Estimated by a model fitted to DFT

When Al on Si's site next to N on Si's site in 4H-SiC (P63mc) is calculated with surrogate HSE06, the pairing energy (energy cost of separating the pair) for Al_Si (q = -1) + N_Si (q = -1) ⇌ (Al_Si–N_Si) (q = -2) is -0.11 eV.
When O-site F complexed with Hf-site As in HfO2 (Pca2_1) is calculated with surrogate HSE06 (remark: shallow levels aren't counted), the (5-/4-) charge transition level above the VBM is 5.91 eV.
We ran estimated r²SCAN on H migration by the interstitial mechanism in Ga2O3 (C2/m) (β-phase, charge -1) and found that its migration barrier is 1.05 eV.